Properties predicted by machine learning for materials that may not exist (not simulated directly):

| crystal | method | remark | static dielectric constant |
|---|---|---|---|
| non-crystalline C-Si-N (38 at.% Si and 12 at.% N, balance C, ρ = 2.965 g/cm³) | ML-r²SCAN | a learned potential made the glass | 13.2 |
| non-crystalline Ta$_{0.61}$Ga$_{0.3}$Ba$_{0.09}$O$_{2.06}$ | ML-r²SCAN | a learned potential made the glass | 14.8 |
| non-crystalline Hf$_{0.79}$Al$_{0.14}$Ti$_{0.07}$O$_{1.93}$ | ML-r²SCAN | a learned potential made the glass | 18.3 |
| amorphous Mg85Si15 at 2.172 g/cm³ | ML-r²SCAN | a learned potential made the glass | 14.7 |
| amorphous Zn50Ge37Ga13 oxide | ML-r²SCAN | a learned potential made the glass | 10.8 |
| non-crystalline silicon hafnium lanthanum oxynitride (Si$_{0.49}$Hf$_{0.44}$La$_{0.07}$O$_{1.429}$N$_{0.357}$) | ML-r²SCAN | a learned potential made the glass | 12.2 |
| non-crystalline Si-N (38 at.% N, balance Si, ρ = 2.539 g/cm³) | ML-r²SCAN | a learned potential made the glass | 12.2 |
| amorphous Ge30Si70 | ML-r²SCAN | a learned potential made the glass | 16.1 |
| non-crystalline Bi$_{0.49}$S$_{0.33}$Si$_{0.18}$ | ML-r²SCAN | a learned potential made the glass | 22.3 |
| non-crystalline phosphorus aluminum oxynitride (P$_{0.93}$Al$_{0.07}$O$_{1.424}$N$_{0.67}$) | ML-r²SCAN | a learned potential made the glass | 5.56 |
| non-crystalline Ge$_{0.4}$In$_{0.32}$Ga$_{0.28}$O$_{1.7}$ | ML-r²SCAN | a learned potential made the glass | 11.4 |
| non-crystalline Zr$_{0.57}$Ta$_{0.19}$Si$_{0.18}$Y$_{0.06}$O$_{2.06}$ | ML-r²SCAN | a learned potential made the glass | 17.7 |
| non-crystalline Ti$_{0.49}$Si$_{0.33}$Hf$_{0.18}$O$_{x}$ | ML-r²SCAN | a learned potential made the glass | 13.7 |
| amorphous Hf88Y12 oxide | ML-r²SCAN | a learned potential made the glass | 19.2 |
| amorphous Hf57Zr35Ba8 oxynitride with 50% N | ML-r²SCAN | a learned potential made the glass | 24.7 |
| non-crystalline Hf$_{0.49}$Zr$_{0.28}$Al$_{0.15}$Ti$_{0.08}$O$_{1.93}$ | ML-r²SCAN | a learned potential made the glass | 19.5 |
| amorphous Hf60Ba22Si15Zr3 oxynitride with 22% N | ML-r²SCAN | a learned potential made the glass | 16.3 |
| non-crystalline Te$_{0.47}$Y$_{0.4}$Se$_{0.13}$ | ML-r²SCAN | a learned potential made the glass | 19.6 |
| non-crystalline Ti$_{0.48}$Ge$_{0.31}$W$_{0.21}$O$_{2.21}$ | ML-r²SCAN | a learned potential made the glass | 13.2 |
| amorphous Fe65Mo19B16 oxynitride with 81% N | ML-r²SCAN | a learned potential made the glass | 17.3 |
| amorphous Si66Fe34 oxide | ML-r²SCAN | a learned potential made the glass | 5.51 |
| non-crystalline Mg$_{0.74}$Ge$_{0.26}$O$_{1.26}$ | ML-r²SCAN | a learned potential made the glass | 10.0 |
| amorphous 51HfO2–49BaO (mol%) | ML-r²SCAN | a learned potential made the glass | 15.5 |
| amorphous B67Hf33 oxide | ML-r²SCAN | a learned potential made the glass | 7.9 |
| non-crystalline Si$_{0.51}$Mg$_{0.28}$Al$_{0.21}$O$_{1.61}$ | ML-r²SCAN | a learned potential made the glass | 6.31 |
| non-crystalline Si$_{0.5}$Al$_{0.38}$B$_{0.12}$O$_{1.75}$ | ML-r²SCAN | a learned potential made the glass | 4.95 |
| non-crystalline Ba$_{0.64}$Ge$_{0.14}$B$_{0.12}$Y$_{0.1}$O$_{1.25}$ | ML-r²SCAN | a learned potential made the glass | 14.7 |
| amorphous Hf70Mo30 oxide | ML-r²SCAN | a learned potential made the glass | 17.1 |
| non-crystalline Si-B (15 at.% B, balance Si, ρ = 2.435 g/cm³) | ML-r²SCAN | a learned potential made the glass | 19.5 |
| non-crystalline Al$_{0.42}$Ga$_{0.29}$Zn$_{0.15}$Mg$_{0.14}$O$_{1.35}$ | ML-r²SCAN | a learned potential made the glass | 9.9 |
| amorphous Ta61Mo19Zr16Si4 oxide | ML-r²SCAN | a learned potential made the glass | 17.5 |
| amorphous Ni57Si43 oxynitride with 6% N | ML-r²SCAN | a learned potential made the glass | 7.8 |